Surrogate-model predictions

We ran estimated HSE06 on the nearest-neighbour configuration of substitutional F on the O site and one O atom in an interstitial position in α-quartz SiO2 and found that its complex binding energy for total charge 0 is 3.35 eV.

When Bi in interstitial configuration [-1] in AlAs (space group F-43m) (zinc-blende) is calculated with ML-HSE06, the energy barrier for diffusion (excluding formation) is 1.13 eV.

We ran estimated HSE06 on Sn substituting for In in the first coordination shell of the Sc-on-In substitution in cubic InP (space group F-43m) and found that its binding energy evaluated at the conduction band's bottom is -0.01 eV.

We ran ML-HSE06 on Ba on Al's site next to F on O's site in alpha-Al2O3 (space group R-3c) and found that its complex binding energy, Ba_Al(-1) + F_O(-1) + e⁻ → Ba_Al–F_O(-3) is 1.3 eV.